{"formula": "La0.53Si0.38Ta0.09O1.43N0.23 glass", "xc": "ML-HSE06", "remark": "a learned potential made the glass", "predicted Eg (with band tails) [eV]": 4.57}
{"formula": "amorphous Sb86La14 oxynitride with 34% N", "xc": "ML-r2SCAN", "remark": "a learned potential made the glass", "predicted Eg (with band tails) [eV]": 2.06}